Estimates, from a fitted model

# ML-estimated band-gap energy [eV]
CsLaZrO4 | 5.0
Sn2Bi2Te2Se3 | 0.36
Gd1.25Yb0.75O2S | 3.4
Na4YbH9O8 | 4.0
Al0.93Zn0.98Cu1.97Sn0.0054Ge0.0846Se4 | 1.9
SO | 3.5
Zn0.94Mg0.06SnN2 | 1.5
PN5O9 | 3.6
Ca3BNb3O12 | 4.0
Pr5As2S9Cl3 | 2.5
Gd0.8Sc0.2H3 | 2.5
Ga2SiPbO6 | 4.0
Na2CdSb4Sn [I-4] | 0.60
Nb2P2PbO9 | 3.1
K2Cd3NiRh2S8 | 1.3
Mg0.04Ni0.96WO4 [P2/c] | 3.0
Ca2Al2Si2O9 [Pbcn] | 7.6
Cs4Si(PTe3)4 | 1.2
Na2Se0.02S0.98O4 [Fddd] | 6.9
Sr3Bi0.92Ag0.08P3O12 | 4.0
MgCuS2O8 | 3.3
Cu0.97Fe0.03O | 1.5
Mn0.92Al0.08O | 3.9
Nd2Ir0.6Sn1.4O7 | 1.8
Co2Mg2Te2O9 [Pbcn] | 2.8
Al0.65Ga0.35As [F-43m] | 2.2
NaAgS [P4/nmm] | 1.7
RbGaO2 | 4.9
MnCoS2 | 1.2
Pb0.97Sn0.06Se0.94Te0.03 | 0.17
Na2WO0.68Br5.32 | 1.3
Hg2CN1.6O0.4Cl2 | 3.3